Estimates, from a fitted model

For each compound: ML-estimated mean atomic volume [Å³]; ML-estimated Debye temperature [K]; ML-estimated thermal conductivity [W/(m K)]
Hf$_{0.92}$Ti$_{1.08}$O$_{4}$: 11.2 519 3.52
EuCl$_{3}$O$_{8}$: 15.6 226 2.06
Ho$_{6}$W$_{0.98}$Pt$_{0.02}$O$_{12}$: 13.4 397 2.28
RbCu3Se2ClO9: 15.0 282 1.61
TiSr$_{2}$H$_{8}$O$_{8}$: 9.6 420 1.18
Br$_{3}$EuO$_{10}$: 15.5 236 1.81
Tb$_{3}$SbSe$_{6}$: 25 225 0.76
Li$_{2}$KH$_{6}$N$_{3}$: 10.1 430 2.44
Mn2W4O7: 11.9 350 6.1
monoclinic RuI$_{4}$C$_{3}$N$_{2}$F$_{6}$ (P2$_{1}$/c, No. 14): 22 141 1.56
O$_{3}$Mn: 13.3 296 5.00
La2Li0.89Cu0.11O4: 13.8 390 2.46
hexagonal PdScGd (P$\bar{6}$2m, No. 189): 23 204 8.9
Pnma HfN4Sr4: 19.5 309 2.07
F$_{8}$H$_{8}$Hg$_{2}$Te$_{4}$S: 15.6 163 0.64
HoSe4Bi2Br: 28 177 0.54